Estimates only: a machine-learned model predicted what each named method would give, and no value below is a calculation or measurement. Some random noise has been added.

This section concerns Ag(111)/SrO-ended cubic perovskite-type SrTiO3(001) with Cl at 11.0 atoms per nm² between film and substrate (remark: this method failed a lab check: a work of adhesion's change between two substrates), whose relaxed work of separation in ML-r2SCAN+rVV10 is 0.9 J/m2.
We report the ML-r2SCAN+rVV10 work of separation (relaxed separated slabs minus the joined interface, per unit area, with the impurity on its preferred side) for Sn(100)/OsB2(210) (ruthenium diboride structure) with O at 0.83 monolayer coverage between film and substrate (remark: this method has passed no lab check, and failed one on pairs that react) as about 1.91 J/m².
ML-r2SCAN work of separation for the Cr(110)/bixbyite-type Y2O3(110) stack with Cl at 1/4 monolayer coverage between the layers (remark: not checked against measurements): 0.7 J/m2.
For Ag(111)/Sr-ended orthorhombic perovskite-type SrHfO3(010) with 1.2e15 F atoms per square centimetre between film and substrate (remark: this method failed a lab check: a work of adhesion's change between two substrates), the ML-r2SCAN+rVV10 relaxed film-substrate work of separation is about 1.7 J/m².
As for the Cr(110)/rock salt-type TaN(001) boundary decorated with O at 10.4 atoms per nm² (remark: this method has passed no lab check, and failed one on pairs that react), the relaxed interfacial work of separation with ML-r2SCAN+rVV10 comes out at 2.0 J/m².
In the ML-r2SCAN description of Ag(111) on baddeleyite-type HfO2(001) with Al at a dose of 6.3e14 cm^-2 where the two meet (remark: not checked against measurements), the relaxed work of separation (cost per unit area of detaching the film, with the impurity on the more favourable face) is 1.09 J/m2.
ML-r2SCAN | the interface between Mo(110) and Mo2N(001) (anti-anatase structure) containing P at a dose of 5.5e14 cm^-2 (remark: not checked against measurements) | relaxed adhesion energy (work per area to split the interface, minimized over which surface keeps the impurity) | 2.4 J/m²
Evaluating the relaxed work of separation for Re(0001) deposited over N at a coverage of 0.55 ML on X1 oxyorthosilicate-type La2SiO5(-101) (remark: not checked against measurements) with ML-r2SCAN gives about 0.8 J/m2.
Question: For the CuPd(110)/ZnGa2O4(001) (spinel structure) interface after the addition of 5.8e14 C atoms per square centimetre (remark: this method failed a lab check: a work of adhesion's change between two substrates), what is the work of adhesion (energy per area to part the interface into relaxed surfaces, leaving the impurity where the energy is lower) in ML-r2SCAN+rVV10? Answer: 1.16 J/m2.
The impurity-modified work of separation obtained with ML-r2SCAN for NbO(110) (niobium monoxide structure) coated with Nb(110), with 10.0 Si atoms per square nanometre at the boundary (remark: not checked against measurements) is 3.3 J/m².
At the ML-r2SCAN+rVV10 level, the work of separation after relaxation for the Pd(111)/SrSnO3(001) (orthorhombic perovskite structure) junction incorporating an amount of N equivalent to 0.14 ML (remark: this method failed a lab check: a work of adhesion's change between two substrates) is 1.5 J/m2.
The ML-r2SCAN+rVV10 result for the work of separation after relaxation of the Bi(0001)/FeB-type TiSi(210) junction incorporating 4.8 atoms/nm² of O (remark: this method has passed no lab check, and failed one on pairs that react) is 0.70 J/m2.
Going by ML-r2SCAN, the interfacial work of separation for the Tl(0001)/α-cristobalite-type SiO2(001) interface with N at 10.8 atoms per nm² (remark: not checked against measurements) should be about 0.1 J/m2.
